ML-r2SCAN+rVV10 gives Fm-3m LaSe(100) on R-3m Sr3V2O8(01-12) (remark: this method failed a lab check) a work of separation W_sep of 0.84 J m-2.